Machine-learning estimates, not calculations

We ran estimated r²SCAN+rVV10 on a SrO (100)/Na2Te (111) stack and found that its W_sep is 0.46 J m⁻².

We ran estimated r²SCAN+rVV10 on an Al (110)/PtSn2 (110) stack and found that its W_sep is 1.54 J m⁻².

When a LuIr2 (100)/TaN (10-11) [P-6m2] stack is calculated with estimated r²SCAN+rVV10, the W_sep is 4.05 J m⁻².

We ran estimated r²SCAN+rVV10 on a LaSb (100)/NiSb2 (101) stack and found that its W_sep is 1.24 J m⁻².

When Fd-3m YIr2(100) on Pm-3n Nb3Sn(100) is calculated with estimated r²SCAN+rVV10, the W_sep is 5.09 J m⁻².

We ran estimated r²SCAN+rVV10 on P-4m2 CdZnTe2(100) [zincblende (110)] on P6222 CrSi2(10-10) and found that its W_sep is 1.53 J m⁻².

When a RuAl (100)/FeAl3Si2 (100) stack is calculated with estimated r²SCAN+rVV10, the W_sep is 5.69 J m⁻².

When a bcc W (100)/Ca4Bi2O (001) stack is calculated with estimated r²SCAN+rVV10 (remark: this method failed a lab check: work of separation), the W_sep is 1.59 J m⁻².

When P4/mmm PdHg(111) on Pnnm PtGe2(110) is calculated with estimated r²SCAN+rVV10, the W_sep is 2.25 J m⁻².

We ran estimated r²SCAN+rVV10 on a Cr (110)/SrBiO3 (010) stack (remark: this method failed a lab check: work of separation) and found that its W_sep is 4.05 J m⁻².

When an YB4 (100)/Pt2Ge3 (100) stack is calculated with estimated r²SCAN+rVV10, the W_sep is 2.67 J m⁻².

When a Mo3Si (111)/GaS (0001) stack is calculated with estimated r²SCAN+rVV10 (remark: this method failed a lab check: work of separation), the W_sep is 1.26 J m⁻².

We ran estimated r²SCAN+rVV10 on an IrO2 (100)/Ti2C (110) stack and found that its W_sep is 6.86 J m⁻².

When a RbLuS2 (10-14)/NdCuS2 (001) stack is calculated with estimated r²SCAN+rVV10, the W_sep is 0.52 J m⁻².

We ran estimated r²SCAN+rVV10 on an Ir3Si (110)/SrCaGe (001) stack (remark: this method failed a lab check: work of separation) and found that its W_sep is 3.1 J m⁻².

We ran estimated r²SCAN+rVV10 on a Fe (110)/Ni3C (01-12) stack and found that its W_sep is 4.3 J m⁻².